Estimates, from a fitted model

As discussed, the ML-estimated mean atomic volume of Mg21Rh25 is 15.2 Å³ per atom.

As discussed, the ML-estimated band gap of Sr0.53Pb0.47S (strontium lead sulfide) is 2.5 eV.

As discussed, the ML-estimated band gap of Ba3PI3 is 1.2 eV.

As discussed, the ML-estimated melting temperature T_m of Sr2.8Eu1.2As2.6 (strontium europium arsenide) [I-43d, no. 220] is 1900 kelvin.

As discussed, the ML-estimated total thermal conductivity of Fe0.97Dy0.03BO3 (R-3c) is 14 W m⁻¹ K⁻¹.

As discussed, the ML-estimated band gap of KCu2BO3Br2 (R32, no. 155) is 3.0 eV.

As discussed, the ML-estimated band gap of Ba(IO)2 is 2.4 eV.

As discussed, the ML-estimated electron affinity of Cd2O (cadmium oxide) is 4.68 eV.